Estimates for ideal, clean interfaces

At the ML-r2SCAN+rVV10 level, Ta3N5(110) [Cmcm] on a CaMnO3(010) [Pnma] substrate shows a work of separation of 2.14 J/m2.
At the ML-r2SCAN+rVV10 level, Pmmn TaNi3(001) on Fm-3m CoSi2(111) shows a work of separation of 3.99 J/m2.
According to ML-r2SCAN+rVV10, the interface between Pb(111) and Bi2O3(010) (bismite type) (remark: this method failed a lab check: a work of adhesion's change between two substrates) has a work of separation of 0.45 J/m2.
At the ML-r2SCAN+rVV10 level, LaSb(100) [Fm-3m] on a HfS3(001) [P2_1/m] substrate (remark: this method failed a lab check: work of separation) shows a work of separation of 0.51 J/m2.
At the ML-r2SCAN+rVV10 level, BaPd(111) [Cmcm] on a Pt(110) [Fm-3m] substrate shows a work of separation of 3.23 J/m2.
At the ML-r2SCAN+rVV10 level, HfN(100) [Fm-3m] on an Y2Ge2O7(001) [P4_32_12] substrate (remark: this method failed a lab check: work of separation) shows a work of separation of 1.98 J/m2.
At the ML-r2SCAN+rVV10 level, NiSi2(110) [Fm-3m] on a SrCN2(01-12) [R-3m] substrate (remark: this method failed a lab check: work of separation) shows a work of separation of 0.82 J/m2.
At the ML-r2SCAN+rVV10 level, I4/mmm Rb2HgO2(110) on P21/m PbTi3O7(100) shows a work of separation of 0.74 J/m2.
According to ML-r2SCAN+rVV10, Fm-3m Au(110) on Fm-3m Na2Se(110) (remark: this method failed a lab check: work of separation) has a work of separation of 0.96 J/m2.
According to ML-r2SCAN+rVV10, Rh(111) [Fm-3m] on a TiSi(001) [Pnma] substrate has a work of separation of 4.43 J/m2.
At the ML-r2SCAN+rVV10 level, CaSe(100) [Fm-3m] on a CaMg2N2(0001) [P-3m1] substrate shows a work of separation of 0.62 J/m2.
At the ML-r2SCAN+rVV10 level, Rh(110) [Fm-3m] on a GaO2H(100) [Pnma] substrate (remark: this method failed a lab check: work of separation) shows a work of separation of 0.85 J/m2.
According to ML-r2SCAN+rVV10, Ti2O(0001) [P-3m1] on a Ti3AlN(111) [Pm-3m] substrate has a work of separation of 5.21 J/m2.
According to ML-r2SCAN+rVV10, TiIr3(100) [Pm-3m] on a ThGe(100) [Fm-3m] substrate has a work of separation of 4.2 J/m2.
At the ML-r2SCAN+rVV10 level, CaPdF6(11-20) [R-3] on a PtS(110) [P4_2/mmc] substrate shows a work of separation of 0.8 J/m2.
At the ML-r2SCAN+rVV10 level, SrHg(110) [Pm-3m] on a MoSe2(0001) [P6_3/mmc] substrate (remark: this method failed a lab check: work of separation) shows a work of separation of 0.82 J/m2.
According to ML-r2SCAN+rVV10, HfSiS(001) [P4/nmm] on a ZrSiS(001) [P4/nmm] substrate has a work of separation of 1.26 J/m2.
According to ML-r2SCAN+rVV10, Mo2C(010) [Pbcn] on a WB2(0001) [P6_3/mmc] substrate has a work of separation of 5.59 J/m2.
According to ML-r2SCAN+rVV10, TaB2(0001) [P6/mmm] on a TmIn3(111) [Pm-3m] substrate has a work of separation of 3.61 J/m2.
According to ML-r2SCAN+rVV10, AlF3(01-12) [R-3c] on a PtS(101) [P4_2/mmc] substrate has a work of separation of 0.38 J/m2.
At the ML-r2SCAN+rVV10 level, the interface between Rh(111) and ZrC(110) (rock salt type) (remark: this method has passed no lab check, and failed one on pairs that react) shows a work of separation of 4.96 J/m2.
At the ML-r2SCAN+rVV10 level, Fm-3m ThSe(100) on Pm-3m TmMg(100) shows a work of separation of 1.55 J/m2.
According to ML-r2SCAN+rVV10, Cu6Sn5(100) [C2/c] on a Rb2PtCl6(110) [Fm-3m] substrate (remark: this method failed a lab check: work of separation) has a work of separation of 0.53 J/m2.
At the ML-r2SCAN+rVV10 level, Pd3S(001) [Cmcm] on a PtO2(010) [Pnnm] substrate (remark: this method failed a lab check: work of separation) shows a work of separation of 2.16 J/m2.